Surrogate-model predictions

Formula, Functional, Work of separation [J/m²]
orthorhombic BeO2H2(001) with a cubic DyNiSb(100) overlayer, estimated r2SCAN+rVV10, 1
cubic YMg(110) with a cubic niobium monoxide (110) overlayer, estimated r2SCAN+rVV10, 2.1
cubic molybdenum(110) with a cubic HfRu(111) overlayer, estimated r2SCAN+rVV10, 4.8
tetragonal zinc silicon arsenide (101) with an orthorhombic strontium pyroniobate (010) overlayer, estimated r2SCAN+rVV10, 0.5
orthorhombic hafnium digermanide (010) with a cubic Sr3SnO(100) overlayer, estimated r2SCAN+rVV10, 1.9
tetragonal titanium diantimonide (101) with a tetragonal tantalum phosphide (001) overlayer, estimated r2SCAN+rVV10, 3.5
R-3 CaMgC2O6(10-11) on P21 Te2O5(001), estimated r2SCAN+rVV10, 0.6
F-43m BeSe(100) on Pca21 ZrO2(100), estimated r2SCAN+rVV10, 1.8